Estimates from a network trained on simulations for possibly hypothetical materials (not simulated directly)

Compound & Method & Remark & Electron barrier [eV] \\
\hline
cubic Cu3Au(111)/fluorite-type HgF2(111) stack, lattice match 2 & ML-r²SCAN+rVV10 with HSE06 band edges & this method failed a lab check & -0.07 \\
cubic NiAl(110)/SiO2(101) [I-42d] stack & ML-r²SCAN+rVV10 with HSE06 band edges & this method failed a lab check & 3.14 \\
tetragonal TiGa3(001)/zinc-blende BeTe(100) stack & ML-r²SCAN+rVV10 with HSE06 band edges & this method failed a lab check & 1.76 \\
rhombohedral Pt2Te3(0001)/cubic CuBr(110) stack & ML-r²SCAN+rVV10 with HSE06 band edges & this method failed a lab check & 1.32 \\
P-6m2 MoC(11-20) on R-3m MgCN2(01-12) & ML-r²SCAN+rVV10 with HSE06 band edges & this method failed a lab check & 2.09 \\
AlB2-type ThNi2(10-10)/trigonal Tm2O2S(0001) stack & ML-r²SCAN+rVV10 with HSE06 band edges & this method failed a lab check; 4f levels left out & 1.52 \\
hexagonal WB2(10-12)/cubic RuSi(100) stack & ML-r²SCAN+rVV10 with HSE06 band edges & this method failed a lab check & 0.40 \\
cubic TiN(100)/cubic MgAl2O4(100) stack & ML-r²SCAN+rVV10 with HSE06 band edges & this method failed a lab check & 2.59 \\
tetragonal Pt3Ge(112)/orthorhombic KNbO3(010) stack & ML-r²SCAN+rVV10 with HSE06 band edges & this method failed a lab check & 0.05 \\
fcc Ag(100)/rock-salt LuN(100) stack & ML-r²SCAN+rVV10 with HSE06 band edges & this method failed a lab check & 0.01 \\
I41md NbAs(001) on I-42d MgSiAs2(001) & ML-r²SCAN+rVV10 with HSE06 band edges & this method failed a lab check & 0.99 \\
Pm-3m LaZn(111) on P-3m1 BaMg2As2(10-11) & ML-r²SCAN+rVV10 with HSE06 band edges & this method failed a lab check & 0.23 \\
C15 YPt2(110)/monoclinic CaGa4O7(100) stack & ML-r²SCAN+rVV10 with HSE06 band edges & this method failed a lab check & 0.58 \\
I4/mmm NbGa3(001) on I-43d Bi4Si3O12(100) & ML-r²SCAN+rVV10 with HSE06 band edges & this method failed a lab check & 2.17 \\
cubic Fe(111)/tetragonal TlSe(211) stack & ML-r²SCAN+rVV10 with HSE06 band edges & this method failed a lab check & 0.20 \\
Fm-3m Al(100) on P-421m BaSe3(001) & ML-r²SCAN+rVV10 with HSE06 band edges & this method failed a lab check & 0.61 \\
β-Ta2N(10-10)/β-BaO2H2(001) stack & ML-r²SCAN+rVV10 with HSE06 band edges & this method failed a lab check & 1.38 \\
CsCl-type SmRh(110)/tetragonal Ga2AsP(100) [zincblende (110)] stack & ML-r²SCAN+rVV10 with HSE06 band edges & this method failed a lab check; 4f levels left out & 0.90 \\
fcc Pd(100)/cubic Rb3AuO(110) stack & ML-r²SCAN+rVV10 with HSE06 band edges & this method failed a lab check & 0.64 \\
Pm-3m RuAl(110) on F-43m ScPdSb(110), fit 2 & ML-r²SCAN+rVV10 with HSE06 band edges & this method failed a lab check & 0.41 \\
P63/mmc Nb4AlC3(0001) on P63/mmc YCuO2(10-10) & ML-r²SCAN+rVV10 with HSE06 band edges & this method failed a lab check & 1.67 \\
Fm-3m Pd(111) on P-3m1 SrMg2Bi2(0001) & ML-r²SCAN+rVV10 with HSE06 band edges & this method failed a lab check & 0.51 \\
hexagonal ZrB2(10-11)/trigonal Ge2Sb2Te5(0001) stack & ML-r²SCAN+rVV10 with HSE06 band edges & this method failed a lab check & -0.02 \\
rhombohedral Bi(01-12)/monoclinic ScAl3N4(010) [wurtzite (11-20)] stack & ML-r²SCAN+rVV10 with HSE06 band edges & this method failed a lab check & 2.65 \\
cubic CoGa(110)/tetragonal PrOCl(001) stack & ML-r²SCAN+rVV10 with HSE06 band edges & this method failed a lab check; 4f levels left out & 2.33 \\
1T-PdTe2(0001)/palmierite-type Sr3V2O8(01-15) stack & ML-r²SCAN+rVV10 with HSE06 band edges & this method failed a lab check & 2.05 \\
cubic ScAs(100)/orthorhombic CrSBr(001) stack & ML-r²SCAN+rVV10 with HSE06 band edges & this method failed a lab check & 0.17 \\
tetragonal CuAl2(101)/monoclinic ZnSiO3(100) stack & ML-r²SCAN+rVV10 with HSE06 band edges & this method failed a lab check & 1.34 \\
monoclinic TiO(20-1)/cubic perovskite LiNbO3(100) stack & ML-r²SCAN+rVV10 with HSE06 band edges & this method failed a lab check & -0.11 \\
hexagonal Ti(0001)/tetragonal Ba2ZnN2(110) stack, lattice match 4 & ML-r²SCAN+rVV10 with HSE06 band edges & this method failed a lab check & -0.08 \\
TaN(10-10) [P-62m]/rhombohedral Sb2TeSe2(0001) stack & ML-r²SCAN+rVV10 with HSE06 band edges & this method failed a lab check & -0.21 \\
Fm-3m Cu(100) on Pnma YCuS2(100) & ML-r²SCAN+rVV10 with HSE06 band edges & this method failed a lab check & 0.78 \\